The following values are all machine-learning estimates of the named functional's results, rather than calculations or measurements. Some random noise has been added.

Estimated HSE06 puts the interstitial trapping energy (energy before capture minus energy after, neutral charge states throughout) for one Pt atom in an interstitial position trapped by a complex of one vacancy and two B on adjoining lattice sites in diamond cubic silicon at 4.6 eV.
As for the Pd(001)/O-terminated delafossite-type PtCoO2(0001) interface after the addition of an amount of N equivalent to 0.91 ML (remark: not checked against measurements), the work of separation (relaxed, with the impurity staying on whichever surface gives the lower energy) with estimated r²SCAN comes out at 0.14 J/m².
The film-substrate work of separation (including relaxation, with the impurity remaining on the surface where it is more stable) obtained with estimated r2SCAN+rVV10 for the RuAl(110)-on-α-MoB-type WB(112) interface carrying Cl at a dose of 1.0e15 cm^-2 (remark: this method has passed no lab check, and failed one on pairs that react) is 0.73 J/m².
Density functional theory with estimated HSE06 puts the E_b (positive means attraction) for neutral defects for the Ruᵢ–S_Si complex in Si at 1.4 eV.
If you need the segregation energy for the Sc (hcp)/Ge(100) heterointerface hosting the W interstitial (remark: an idealized interface), estimated r²SCAN gives -2.3 eV.
Applied to interstitial Co where Hf5Si3 meets SiGe(110) (remark: an idealized interface), estimated r²SCAN gives the segregation energy (negative when the best interface site is more stable than a site inside the semiconductor) as -2.1 eV.
The value we adopt for the estimated r²SCAN bulk-to-interface segregation energy of an interstitial Ta atom at the PdBi2/SiGe(110) interface (remark: an idealized interface) is -1.96 eV.
Evaluating the interfacial segregation energy (energy at the preferred interface site, taking the semiconductor interior as zero) for As occupying one Si site at the interface between ZrCu5 and Si(111) (remark: an idealized interface) with estimated r²SCAN gives -0.87 eV.
Entry for the Ti_i defect at the buried interface of LaZn4-covered Si(100) (remark: an idealized interface): estimated r²SCAN solute segregation energy (energy with the dopant at its preferred interface site less that with it in the semiconductor) = -0.96 eV.
In estimated HSE06, the E_b (positive if bound) for neutral pair from neutral constituents associated with the Vac_Si–Cl_i complex in zircon (ZrSiO4) is 8.08 eV.
For a vacancy whose nearest neighbours include one In in Si after capturing an extra Co atom between lattice sites, the estimated HSE06 trap binding energy (last interstitial only, all species neutral, positive if trapped) is 2.9 eV.
For TiNi2Ga on SiGe(100) with interstitial Co at the interface (remark: an idealized interface), the interfacial dopant segregation energy at the estimated r²SCAN level of theory is about -2.41 eV.
Q: What is the estimated HSE06 association energy (> 0 is attractive) for neutral pair from neutral constituents for interstitial C next to interstitial Ru in wurtzite BeO (P63mc)? A: about 4.42 eV.
Within the estimated r2SCAN+rVV10 approximation, the relaxed separation work for the Cd(0001)/FeSi-type RhSi(001) stack with C impurities at 2.7e14 cm⁻² between the layers (remark: this method has passed no lab check, and failed one on pairs that react) takes the value 1.54 J/m².
For Cu at an interstitial site sitting between the IrSn2 film and the Si(110) surface (remark: an idealized interface), the estimated r²SCAN minimum segregation energy (interface minus semiconductor interior, at the most favourable site) is -1.9 eV.
For reference, the estimated HSE06 complex binding energy (positive = bound) for neutral defects for the tungsten-lithium pair (W(Zr)–Li(i)) in monoclinic ZrO2 (P2_1/c) is 3.2 eV.
For the (Re_{Ge}–Al_{i}) defect complex in zinc-blende Si0.5Ge0.5 (#216, compositionally ordered alloy), the pairing energy (neutral defects, energy released on pairing) expected from estimated HSE06 is 2.7 eV.
